Surrogate-model predictions for possibly hypothetical materials (not first-principles results):

a-Si$_{0.6}$Y$_{0.34}$Ti$_{0.06}$O$_{1.35}$N$_{0.32}$; ML-r2SCAN (remark: a learned potential made the glass); formation energy per atom: -2.85 eV per atom
a-Se$_{53}$As$_{28}$Ge$_{10}$Si$_{9}$; ML-r²SCAN+D3 (remark: a learned potential made the glass); formation energy per atom: -0.13 eV per atom
a-Al$_{2}$O$_{3}$-Y$_{2}$O$_{3}$-SiO$_{2}$ (molar ratio 56.1:19.3:24.6); ML-r2SCAN (remark: a learned potential made the glass); formation energy per atom: -3.25 eV per atom
a-SiO$_{2}$-MgO (molar ratio 93:7); ML-r2SCAN (remark: a learned potential made the glass); formation energy per atom: -2.91 eV per atom
a-Si$_{0.45}$Al$_{0.33}$Y$_{0.22}$O$_{1.55}$N$_{0.12}$; ML-r2SCAN (remark: a learned potential made the glass); formation energy per atom: -3.03 eV per atom
a-Si$_{0.8}$Sc$_{0.11}$Ta$_{0.09}$O$_{1.65}$N$_{0.23}$; ML-r2SCAN (remark: a learned potential made the glass); formation energy per atom: -2.72 eV per atom
amorphous Mg64Sb36 oxide; ML-r2SCAN (remark: a learned potential made the glass); formation energy per atom: -2.43 eV per atom
a-As$_{44}$Se$_{35}$Sb$_{21}$; ML-r²SCAN+D3 (remark: a learned potential made the glass); formation energy per atom: 0.00 eV per atom
a-MgO-SiO$_{2}$-Y$_{2}$O$_{3}$ (molar ratio 48.9:44.7:6.4); ML-r2SCAN (remark: a learned potential made the glass); formation energy per atom: -3.06 eV per atom
a-Te$_{59}$Ge$_{38}$As$_{3}$; ML-r²SCAN+D3 (remark: a learned potential made the glass); formation energy per atom: 0.06 eV per atom
a-Se$_{91}$Ge$_{9}$; ML-r²SCAN+D3 (remark: a learned potential made the glass); formation energy per atom: 0.02 eV per atom
a-Se$_{72}$Ga$_{16}$Ge$_{12}$; ML-r²SCAN+D3 (remark: a learned potential made the glass); formation energy per atom: -0.27 eV per atom